Machine-learned estimates follow: all values approximate what the named method would give, and none is a calculation or measurement. Some random noise has been added.

At the estimated HSE06 level, the binding energy of the added interstitial for the Li_i defect added to the dopant-decorated vacancy Be2V in Ge (remark: all defects neutral) is 2.0 eV.
If you need the binding energy (positive if they attract) (between neutral defects) for a Nb–Pt defect pair (Nb_Ge–Pt_Ge) in zinc-blende Si0.5Ge0.5 (an ordered alloy), estimated HSE06 gives 1.4 eV.
The short answer is that the estimated HSE06 total binding energy (energy released on assembling the neutral cluster from isolated neutral defects) for the vacancy-centred P3BiV cluster in diamond cubic elemental silicon is about 7.4 eV.
The predicted pairing energy (neutral pair from neutral constituents, positive if bound) for the B–Hf complex (B_Ge–Hf_Ge) in diamond-cubic Ge (No. 227), using estimated HSE06, is 0.4 eV.
The entry for the complex formed by a manganese substitutional and the ruthenium interstitial in diamond-cubic Ge (Fd$\bar{3}$m) records the estimated HSE06 binding energy (positive if they attract) (between neutral defects) as 1.8 eV.
In the case of a single Pt interstitial trapped by a cluster of one B substituted next to a vacancy in elemental silicon-I, the interstitial detachment energy (cost of moving the added interstitial far from the cluster, all species neutral) from estimated HSE06 is 5.3 eV.
Result for Ta on Si's site next to interstitial N in diamond cubic Si (Fd-3m), estimated HSE06 level, E_bind (isolated defects minus complex) for neutral pair from neutral constituents: 2.7 eV.
In the estimated HSE06 description of the complex formed when one Ag atom in an interstitial position joins the vacancy-centred Bi4V cluster in germanium, the trapping energy (energy released when the neutral cluster binds one more neutral interstitial) is about 0.62 eV.
For the sequential binding energy (energy with which the preformed neutral cluster holds one further neutral interstitial) for diamond-cubic Ge (Fd-3m, no. 227) containing the Pd_i defect attached to the vacancy-centred S2V cluster, the estimated HSE06 value is about 2.65 eV.
Our estimated HSE06 estimate of the pairing energy for neutral pair from neutral constituents (positive means attraction) for the Ru-O pair (Ru_i–O_Ge) in zincblende SiGe (F-43m, ordered alloy phase) is 2.1 eV.
Method: estimated HSE06; property: E$_{bind}$ for neutral pair from neutral constituents (> 0 is attractive); structure: the Ni–Cr complex (Ni$_\text{Ge}$–Cr$_\text{Si}$) in zinc-blende GeSi (No. 216, ordered alloy phase); value: 0.8 eV.
